At the ML-r2SCAN meta-GGA level, Y2Pd3RhAu2 in C2/m shows a formation enthalpy of -0.77 eV/atom.

According to ML-HSE06 hybrid DFT, BiPN2O2F12 in Cc has an estimated E_gap of 4.91 eV.

According to ML-r2SCAN meta-GGA, V6CuRu2O19 in P-1 has a formation enthalpy of -2.09 eV/atom.

According to ML-r2SCAN meta-GGA, Ag3Cr2O8H in C2/c has an effective mass of holes of 4.7 m_e.

At the ML-HSE06 hybrid DFT level, Cs2RbBr3 in P-3m1 shows an estimated E_gap of 5.54 eV.

According to ML-r2SCAN+rVV10, PdSnF6 in P-1 has an elastic shear modulus of 19.2 GPa.

At the ML-r2SCAN meta-GGA level, the (21-30) face of TaCo3Ru4 in P-6m2 shows a surface formation energy of 2.65 J/m2.

At the ML-HSE06 + SOC level, In0.8125Ga0.1875As/Al0.3125Ga0.6875As on GaAs(001) (remark: this method failed a lab check) shows an electron barrier from the first layer into the second layer of 0.80 eV.

According to ML-r2SCAN meta-GGA, CaRh3SnGe in P-6m2 has a plasma frequency of 5.02 eV.

According to ML-DD-RSH-CAM, a strontium substitutional on silver in Ag2W2O7 in C2/m (remark: further charges may be stable) has an acceptor ionization energy (0/−) of 4.13 eV.

At the ML-r2SCAN meta-GGA level, Y3Sc2MnSn7Au3 in P63mc shows an estimated E_gap of 0.00 eV.

At the ML-r2SCAN+rVV10 level, LiAgH2F2 in I4mm shows an effective mass of holes of 1.19 m_e.

According to ML-r2SCAN meta-GGA, Hf5NiOs4 in Pmma has a formation enthalpy of -0.67 eV/atom.

At the ML-r2SCAN meta-GGA level, SrMg3Al10Zn2Co in Fmmm shows a plasma frequency of 4.45 eV.

At the ML-r2SCAN meta-GGA level, the (331) surface of In2Sn2O7 in Fd-3m shows an ionization potential (IP) of 6.37 eV.

At the ML-HSE06 hybrid DFT level, Li4SiGeN4 in C2 shows an ε_inf of 4.20.

At the ML-r2SCAN+rVV10 with HSE06 band edges level, fcc Al(110) deposited on orthorhombic KAs(001) (remark: this method failed a lab check) shows a Schottky barrier height for electrons of 0.86 eV.

According to ML-r2SCAN meta-GGA, the (0001) face of Hf7Ta2SnC8Sb2 in P-3m1 has a r²SCAN adsorption energy of H of 0.21 eV.

According to ML-r2SCAN meta-GGA, the VPt3/GaN(000-1) contact has an energy per unit interface area of 1.30 J/m2.

At the ML-HSE06 hybrid DFT level, Tl2PoAsO4 in P21/c shows an estimated E_gap of 2.47 eV.

According to ML-r2SCAN and r2SCAN+rVV10, Hg2SnSe4 in I-4 has a static dielectric constant κ of 17.1.

According to ML-r2SCAN meta-GGA, the (0 1 0) face of Ba3LaS4 in Cmmm has a surface formation energy of 0.45 J/m2.

According to ML-HSE06 hybrid DFT, a lithium interstitial in Ca3MgF8 in P2/c (remark: further charges may be stable) has a donor level (+/0) above Ev of 8.48 eV.

At the ML-r2SCAN meta-GGA level, the Y3Sc/a-ZrO2 interface (remark: a learned potential made the glass; this method failed a lab check) shows an effective work function of 3.58 eV.

According to ML-r2SCAN+rVV10, half-Heusler LiZnP(110)/CuHoS2(110) (I-42d) (remark: this method failed a lab check) has an interface separation energy of 0.96 J/m2.

According to an ML model of a learned potential, glassy germanium-selenium (57 at.% Ge and 43 at.% Se) has a density of 4.69 g/cc.

At the ML-r2SCAN meta-GGA level, the (1 1 0) face of Hf4Mn3Cu in Pmmm shows an electron work function of 4.10 eV.

At the ML-r2SCAN meta-GGA level, V4Co5As5 in I-4 shows an electron band mass of 1.45 m_e.

At the ML-r2SCAN meta-GGA level, CaMg8Ga4 in I4/mmm shows a K0 of 47.7 GPa.

At the ML-r2SCAN meta-GGA level, GdGaAl34N36 in P3m1 (remark: without LO-TO splitting) shows a maximum zone-center phonon frequency (no LO-TO splitting) of 845 cm^-1.

At the ML-HSE06 hybrid DFT level, a nitrogen substitutional on oxygen in Rb2Li14Pb3O14 in Immm (remark: further charges may be stable) shows an acceptor ionization energy (0/−) of 1.92 eV.

At the ML-r2SCAN+rVV10 with HSE06 band edges level, I4/mmm In(001) on R-3 Zn2SiO4(21-31) (remark: this method failed a lab check) shows a Schottky barrier height for electrons of 1.39 eV.